Rough figures, taken from calculations and perturbed at random

approximate HSE06 predicts that N on O's site next to a vacancy of Al in rhombohedral LaAlO3 in R-3c has a binding energy (positive if they attract) (N_O(0) + v_Al(-3) → N_O–v_Al(-3)) of 0.16 eV.
approximate HSE06 gives N on B's site in h-BN in P63/mmc (remark: the host may rearrange around N_B(-1)) a transition level above valence band (0/-1) of 4.97 eV.
approximate HSE06 gives vacancy-mediated aluminum diffusion on the silicon sublattice in diamond-cubic Si in No. 227 (1- charge state) (remark: In r2SCAN, at the lowest form, the triplet lies only +0.06 eV from the closed shell before it relaxes, and it has a path only in the smaller cell) a migration barrier (in all three dimensions) of 1.68 eV.
approximate HSE06 predicts that a complex of beryllium substituting for gallium and calcium substituting for gallium (Be_Ga–Ca_Ga) in wurtzite GaN (remark: the host may rearrange around Be_Ga–Ca_Ga(+1)) has a binding energy (positive if they attract) (Be_Ga(0) + Ca_Ga(+1) → Be_Ga–Ca_Ga(+1)) of 1.38 eV.
approximate HSE06 gives a complex of germanium substituting for lanthanum and hafnium substituting for lanthanum (Ge_La–Hf_La) in hexagonal La2O3 in No. 164 (remark: the host may rearrange around Ge_La–Hf_La(0); a level of Hf_La(0) may be missing) a binding energy (positive if they attract) (between neutral defects) of 2.77 eV.
approximate HSE06 gives a complex of oxygen substituting for carbon and antisite silicon on the carbon sublattice (O_C–Si_C) in 4H-SiC a transition level above valence band (+2/0) of 1.96 eV.
approximate HSE06 predicts that a complex of chlorine substituting for oxygen and tantalum substituting for zirconium (Cl_O–Ta_Zr) in monoclinic ZrO2 has a binding energy (positive if they attract) (Fermi level at the conduction band's bottom) of 0.99 eV.
approximate HSE06 predicts that a complex of hafnium substituting for silicon and an interstitial oxygen atom (Hf_Si–O_i) in beta-Si3N4 has a binding energy (positive if they attract) (Hf_Si(0) + O_i(0) → Hf_Si–O_i(0)) of 0.97 eV.
approximate HSE06 predicts that a complex of carbon substituting for silicon and an interstitial copper atom (C_Si–Cu_i) in low quartz (SiO2) (remark: the host may rearrange around C_Si–Cu_i(-1); C_Si–Cu_i can rearrange into a lower defect) has a transition level above valence band (0/-1) of 5.88 eV.
approximate HSE06 gives Se on As's site next to a vacancy of Ga in zinc-blende GaAs in F-43m (remark: v_Ga can rearrange into a lower defect) a binding energy (positive if they attract) (Se_As(+1) + v_Ga(-1) → Se_As–v_Ga(0)) of 1.12 eV.
approximate HSE06 gives lithium substituting for zinc (Li_Zn) in ZnGaInO4 in No. 10 (atomically ordered alloy) a transition level above valence band (0/-1) of 0.29 eV.
approximate HSE06 predicts that a complex of nitrogen substituting for oxygen and an interstitial copper atom (N_O–Cu_i) in monoclinic HfO2 has a binding energy (positive if they attract) (N_O(+2) + Cu_i(+2) → N_O–Cu_i(+4)) of -0.67 eV.
approximate HSE06 predicts that a complex of scandium substituting for hafnium and an oxygen monovacancy (Sc_Hf–V_O) in ZrHfO4 in No. 7 (atomically ordered alloy) has a binding energy (positive if they attract) (Fermi level at the conduction band's bottom) of -0.2 eV.
approximate r2SCAN predicts that diffusion of interstitial argon in wurtzite AlN in No. 186 (neutral charge state) (remark: r2SCAN's barrier changed by +0.46 eV from the smaller supercell to the larger, so it may not be converged in the cell's size) has a migration barrier (within the (0 0 1) plane) of 1.94 eV.
approximate HSE06 predicts that a complex of lanthanum substituting for calcium and a native fluorine interstitial (La_Ca–F_i) in fluorite CaF2 has a binding energy (positive if they attract) (La_Ca(+1) + F_i(-1) → La_Ca–F_i(0)) of 0.51 eV.
approximate HSE06 predicts that a complex of phosphorus at a substitutional site and sulfur at a substitutional site (P_C–S_C) in C in No. 227 has a transition level above valence band (+1/-1) of 3.77 eV.
approximate HSE06 gives a complex of lanthanum substituting for aluminum and a native oxygen interstitial (La_Al–O_i) in corundum (Al2O3) a binding energy (positive if they attract) (La_Al(+1) + O_i(+1) → La_Al–O_i(+2)) of 0.29 eV.
approximate HSE06 gives vacancy-mediated chlorine diffusion on the selenium sublattice in bulk 2H-WSe2 in No. 194 (1+ charge state) a migration barrier (within the (0 0 1) plane) of 3.13 eV.
approximate r2SCAN gives vacancy-mediated silver diffusion on the nickel sublattice in fluorite-type NiSi2 in No. 225 (remark: In r2SCAN the search met a form with two or more host atoms on other elements' sites, 3.2 eV under the path's top) a migration barrier (in all three dimensions) of 3.77 eV.
approximate HSE06 predicts that B on Si's site next to a vacancy of N in Si2N2O in Cmc21 (remark: B_Si–v_N can rearrange into a lower defect; v_N can rearrange into a lower defect) has a binding energy (positive if they attract) (Fermi level at the conduction band's bottom) of -1.48 eV.
approximate HSE06 gives a complex of germanium substituting for indium and titanium substituting for indium (Ge_In–Ti_In) in bixbyite In2O3 a binding energy (positive if they attract) (between neutral defects) of -0.21 eV.
approximate HSE06 gives a complex of indium substituting for tin and antimony substituting for tin (In_Sn–Sb_Sn) in rutile SnO2 a binding energy (positive if they attract) (Fermi level at the conduction band's bottom) of 0.4 eV.
approximate HSE06 predicts that a complex of nitrogen substituting for oxygen and an oxygen monovacancy (N_O–V_O) in wurtzite ZnO has a transition level above valence band (+1/-1) of 2.34 eV.
approximate HSE06 predicts that a complex of tellurium substituting for phosphorus and an interstitial hydrogen atom (Te_P–H_i) in cubic GaP has a binding energy (positive if they attract) (between neutral defects) of 1.92 eV.